1. In0.45Ga0.37Mg0.18O1.41 glass: ML-r²SCAN (remark: a learned potential made the glass) total dielectric constant (electronic + ionic) 13.5
2. amorphous S47Ag25Te28: ML-r²SCAN (remark: a learned potential made the glass) total dielectric constant (electronic + ionic) 24.9
3. In0.76Mg0.24O1.38 glass: ML-r²SCAN (remark: a learned potential made the glass) total dielectric constant (electronic + ionic) 14.8
4. silicon hafnium tellurium oxynitride glass (Hf/(Si+Hf+Te) = 0.33, Te/(Si+Hf+Te) = 0.11, N/(N+O) = 0.62): ML-r²SCAN (remark: a learned potential made the glass) total dielectric constant (electronic + ionic) 13.2
5. Ta0.43Zr0.38P0.11Y0.08O2.23 glass: ML-r²SCAN (remark: a learned potential made the glass) total dielectric constant (electronic + ionic) 17.7
6. amorphous Ge10Ga5Se85: ML-r²SCAN (remark: a learned potential made the glass) total dielectric constant (electronic + ionic) 8.8
7. hafnium lanthanum zirconium oxynitride glass (La/(Hf+La+Zr) = 0.31, Zr/(Hf+La+Zr) = 0.3, N/(N+O) = 0.43): ML-r²SCAN (remark: a learned potential made the glass) total dielectric constant (electronic + ionic) 25.8
8. Al0.91B0.05N0.04 glass (ρ = 2.336 g/cm³): ML-r²SCAN (remark: a learned potential made the glass) total dielectric constant (electronic + ionic) 16.4
9. Si0.85Ge0.08Hf0.07Ox glass: ML-r²SCAN (remark: a learned potential made the glass) total dielectric constant (electronic + ionic) 4.37
10. Ga0.34Si0.34Ti0.32O1.83 glass: ML-r²SCAN (remark: a learned potential made the glass) total dielectric constant (electronic + ionic) 9.9
11. La0.45Ti0.35Ta0.2O1.88 glass: ML-r²SCAN (remark: a learned potential made the glass) total dielectric constant (electronic + ionic) 23.5
12. Ge0.51Se0.25Sb0.24 glass: ML-r²SCAN (remark: a learned potential made the glass) total dielectric constant (electronic + ionic) 26.9
13. amorphous Zn43Si39W18 oxide: ML-r²SCAN (remark: a learned potential made the glass) total dielectric constant (electronic + ionic) 7.9
14. silicon magnesium boron oxynitride glass (Mg/(Si+Mg+B) = 0.15, B/(Si+Mg+B) = 0.07, N/(N+O) = 0.53): ML-r²SCAN (remark: a learned potential made the glass) total dielectric constant (electronic + ionic) 7.21
15. Hf0.54Ti0.26Sr0.2O1.8 glass: ML-r²SCAN (remark: a learned potential made the glass) total dielectric constant (electronic + ionic) 18.7
16. amorphous Sb61Mg39 oxide: ML-r²SCAN (remark: a learned potential made the glass) total dielectric constant (electronic + ionic) 12.8
17. Hf0.62Al0.3Zr0.08O1.85 glass: ML-r²SCAN (remark: a learned potential made the glass) total dielectric constant (electronic + ionic) 16.7
18. Zr0.45As0.39Ge0.16 glass: ML-r²SCAN (remark: a learned potential made the glass) total dielectric constant (electronic + ionic) 19.5
19. Si0.66Zr0.14B0.11Al0.09O1.9 glass: ML-r²SCAN (remark: a learned potential made the glass) total dielectric constant (electronic + ionic) 5.19
20. Sn0.5Pb0.39P0.11O1.67 glass: ML-r²SCAN (remark: a learned potential made the glass) total dielectric constant (electronic + ionic) 16.0
21. amorphous Ge48Se34S18: ML-r²SCAN (remark: a learned potential made the glass) total dielectric constant (electronic + ionic) 18.5
22. amorphous Ga24Ge8Se29La39: ML-r²SCAN (remark: a learned potential made the glass) total dielectric constant (electronic + ionic) 22.4
23. silicon boron lanthanum oxynitride glass (B/(Si+B+La) = 0.4, La/(Si+B+La) = 0.04, N/(N+O) = 0.59): ML-r²SCAN (remark: a learned potential made the glass) total dielectric constant (electronic + ionic) 6.51
24. Te0.73Y0.15P0.12O1.99 glass: ML-r²SCAN (remark: a learned potential made the glass) total dielectric constant (electronic + ionic) 17.9
25. Te0.51Si0.49Ox glass: ML-r²SCAN (remark: a learned potential made the glass) total dielectric constant (electronic + ionic) 10.5
26. silicon yttrium aluminum oxynitride glass (Y/(Si+Y+Al) = 0.3, Al/(Si+Y+Al) = 0.18, N/(N+O) = 0.3): ML-r²SCAN (remark: a learned potential made the glass) total dielectric constant (electronic + ionic) 10.6
27. W0.79Ca0.11Al0.1O2.63 glass: ML-r²SCAN (remark: a learned potential made the glass) total dielectric constant (electronic + ionic) 9.4
28. In0.29Sn0.25Zn0.24Ga0.22O1.5 glass: ML-r²SCAN (remark: a learned potential made the glass) total dielectric constant (electronic + ionic) 14.5
29. Mg0.47Ga0.19W0.18Zn0.16O1.46 glass: ML-r²SCAN (remark: a learned potential made the glass) total dielectric constant (electronic + ionic) 11.9
30. hafnium silicon zirconium oxynitride glass (Si/(Hf+Si+Zr) = 0.13, Zr/(Hf+Si+Zr) = 0.05, N/(N+O) = 0.32): ML-r²SCAN (remark: a learned potential made the glass) total dielectric constant (electronic + ionic) 20.7
31. amorphous Ta85Hf15 oxide: ML-r²SCAN (remark: a learned potential made the glass) total dielectric constant (electronic + ionic) 18.7
32. Hf0.87Ge0.07Te0.06Ox glass: ML-r²SCAN (remark: a learned potential made the glass) total dielectric constant (electronic + ionic) 18.1